Surrogate-model predictions

surrogate r2SCAN+rVV10 run on Pt(100) with a Zr(0001) overlayer finished: work per unit area to separate the interface into two free surfaces = 6.58 J m⁻²
surrogate r2SCAN+rVV10 run on Fm-3m Co2MnSi(110) on P4132 Ta3Al2C(110) finished: work per unit area to separate the interface into two free surfaces = 3.83 J m⁻²
surrogate r2SCAN+rVV10 run on Pnma PdSi(101) on I41/amd Mo2N(001) finished: work per unit area to separate the interface into two free surfaces = 2.62 J m⁻²
surrogate r2SCAN+rVV10 run on CdTe(111)B with a BeO(0001)B overlayer finished: work per unit area to separate the interface into two free surfaces = 0.63 J m⁻²
surrogate r2SCAN+rVV10 run on SbI3(0001) with a PrCuS2(001) overlayer finished: work per unit area to separate the interface into two free surfaces = 0.3 J m⁻²
surrogate r2SCAN+rVV10 run on Zn(10-10) with a CuAu(101) overlayer finished: work per unit area to separate the interface into two free surfaces = 2.08 J m⁻²
surrogate r2SCAN+rVV10 run on Fm-3m TaN(100) on Fm-3m Al(110) finished: work per unit area to separate the interface into two free surfaces = 1.6 J m⁻²
surrogate r2SCAN+rVV10 run on cubic ZrO2(110) with a Na(110) overlayer (remark: this method failed a lab check: work of separation) finished: work per unit area to separate the interface into two free surfaces = 0.72 J m⁻²
surrogate r2SCAN+rVV10 run on P63/mmc C(0001) on P-6m2 ZrTe(10-11) finished: work per unit area to separate the interface into two free surfaces = 0.71 J m⁻²
surrogate r2SCAN+rVV10 run on TiSi2(010) (Cmcm) with a Zr9S2(001) overlayer finished: work per unit area to separate the interface into two free surfaces = 4.09 J m⁻²
surrogate r2SCAN+rVV10 run on Sb2Te3(0001) with a PdCu3(110) overlayer (remark: this method failed a lab check: work of separation) finished: work per unit area to separate the interface into two free surfaces = 1.57 J m⁻²
surrogate r2SCAN+rVV10 run on SrZn2As2(0001) with a ScTe(10-13) overlayer (remark: this method failed a lab check: work of separation) finished: work per unit area to separate the interface into two free surfaces = 1.26 J m⁻²
surrogate r2SCAN+rVV10 run on VSi-ended V3Si(001)/Ca(111) interface (remark: this method has passed no lab check, and failed one on pairs that react) finished: reversible work per unit area to separate the interface into two free surfaces = 2.39 J m⁻²
surrogate r2SCAN+rVV10 run on CoSi(100) with a Mo3Si(100) overlayer finished: work per unit area to separate the interface into two free surfaces = 3.75 J m⁻²
surrogate r2SCAN+rVV10 run on ScTaO4(010) with a CdCN2(01-12) overlayer finished: work per unit area to separate the interface into two free surfaces = 1 J m⁻²
surrogate r2SCAN+rVV10 run on Cmcm HfSi2(010) on Pnma Sb2S3(100) (remark: this method failed a lab check: work of separation) finished: work per unit area to separate the interface into two free surfaces = 1.91 J m⁻²
surrogate r2SCAN+rVV10 run on Na2S(110) with a SrSnO3(001) overlayer finished: work per unit area to separate the interface into two free surfaces = 0.93 J m⁻²
surrogate r2SCAN+rVV10 run on Ga2AsP(001) [zincblende (100)] with an InGaO3(0001) overlayer finished: work per unit area to separate the interface into two free surfaces = 1.83 J m⁻²
surrogate r2SCAN+rVV10 run on R-3m PtCoO2(0001) on Fm-3m Cs2GeF6(111) (remark: this method failed a lab check: work of separation) finished: work per unit area to separate the interface into two free surfaces = 0.41 J m⁻²
surrogate r2SCAN+rVV10 run on MgSiN2(010) with a Pd7Se4(100) overlayer (remark: this method failed a lab check: work of separation) finished: work per unit area to separate the interface into two free surfaces = 1.47 J m⁻²
surrogate r2SCAN+rVV10 run on ThSe(100) with a ThRh3(100) overlayer finished: work per unit area to separate the interface into two free surfaces = 4.05 J m⁻²
surrogate r2SCAN+rVV10 run on CuGaS2(110) with a Gd2BiO2(001) overlayer (remark: this method failed a lab check: work of separation) finished: work per unit area to separate the interface into two free surfaces = 2.24 J m⁻²
surrogate r2SCAN+rVV10 run on GaP(110) with a TiRe(111) overlayer (remark: this method failed a lab check: work of separation) finished: work per unit area to separate the interface into two free surfaces = 3.52 J m⁻²
surrogate r2SCAN+rVV10 run on CoSi2(111) with an YIr2(111) overlayer finished: work per unit area to separate the interface into two free surfaces = 3.51 J m⁻²